Values estimated by a neural network for known or invented materials

ML-r2SCAN+rVV10 run on Cu₄Hg₄S₄Br₃O (Pmma) finished: elastic tensor component C66 = 13.9 GPa
ML-r²SCAN run on YTi₅Al₆Zn₃Fe₂ (Pm) finished: elastic tensor component C66 = 74.8 GPa
ML-r²SCAN run on Co₆CdSc (Cmmm) finished: elastic tensor component C66 = 77.2 GPa
ML-r²SCAN run on BaYCuTaO₆ (P1) finished: elastic tensor component C66 = 74.1 GPa
ML-r2SCAN+rVV10 run on ZnV2Si21O48 (C2) finished: elastic tensor component C66 = 38.4 GPa
ML-r²SCAN run on Ca2NiZn3Ge4 (P-4m2) finished: elastic tensor component C66 = 31.1 GPa
ML-r²SCAN run on Na₄Ba₃Sn₂N₆ (C2/m) finished: elastic tensor component C66 = 29.5 GPa
ML-r²SCAN run on Mg3Zn12Cu2P2 (P-4m2) finished: elastic tensor component C66 = 32.9 GPa
ML-r²SCAN run on Nb9CuAl2 (P4/mmm) finished: elastic tensor component C66 = 54.3 GPa
ML-r2SCAN+rVV10 run on BaMnTe₃ (C2/c) finished: elastic tensor component C66 = 11.4 GPa
ML-r²SCAN run on YbRhGe (Pnma) finished: elastic tensor component C66 = 51.9 GPa
ML-r2SCAN+rVV10 run on La6Sb3As2Se (C2/m) finished: elastic tensor component C66 = 29.9 GPa